Surrogate-model predictions

At the ML-predicted HSE06 level, a single Mg atom replacing Si next to one Ru atom in place of a host C atom in 4H-SiC (remark: shallow levels aren't counted) shows a distance of the 0/-1 level below the conduction band of 0.59 eV.
At the surrogate HSE06 level, a single O interstitial adjacent to the Cl_i defect in sapphire (Al2O3) (remark: shallow levels aren't counted) shows an energy of the 0/-1 transition below the conduction band bottom of 4.2 eV.
At the ML-HSE06 level, the V_Ce-Co_i complex in fluorite CeO2 (remark: shallow levels aren't counted) shows a ε(+2/+1) measured down from the conduction band edge of 2.63 eV.
According to surrogate HSE06, a complex of the Sn-on-W substitution and one Nb atom in place of a host W atom at nearest-neighbour separation in 2H-WSe2 (remark: shallow levels aren't counted) has a CBM-referenced depth of ε(0/-1) of 1.3 eV.
At the surrogate HSE06 level, the Mn_Zr-Na_Zr complex in monoclinic ZrO2 in P21/c (remark: shallow levels aren't counted) shows a depth of the +2/+1 level below the CBM of 4.78 eV.
At the ML-predicted HSE06 level, Ga in place of one C atom paired with an In_C substitution in diamond (remark: shallow levels aren't counted) shows a transition level below conduction band (0/-1) of 1.52 eV.
According to estimated HSE06, a nearest-neighbor pair of Ta substituting for Al and Ca on the Al site in wurtzite AlN (remark: shallow levels aren't counted) has a CBM-referenced depth of ε(0/-1) of 0.72 eV.
At the surrogate HSE06 level, F on O's site next to interstitial Cr in β-Ga2O3 in C2/m (remark: shallow levels aren't counted) shows a +4/+3 level below the conduction band minimum of 3.12 eV.
At the surrogate HSE06 level, interstitial C and Ge occupying one Mg site on neighbouring sites in MgO in Fm-3m (remark: shallow levels aren't counted) shows a ε(+3/+2) measured down from the conduction band edge of 4.55 eV.
At the ML-HSE06 level, Mg on La's site next to Mo on La's site in A-type La2O3 (remark: shallow levels aren't counted) shows a ε(-1/-2) measured down from the conduction band edge of 0.88 eV.
At the estimated HSE06 level, a complex of substitutional Sn on the Si site and a single Mn interstitial at nearest-neighbour separation in diamond cubic Si in Fd-3m (remark: shallow levels aren't counted) shows a charge transition level (+2/+1) below the conduction band minimum of 0.8 eV.
According to ML-estimated HSE06, a nearest-neighbor pair of a Na atom at an interstitial site and substitutional S on the O sublattice in rutile TiO2 (remark: shallow levels aren't counted) has a +3/+1 transition level relative to the CBM (downward) of 1.88 eV.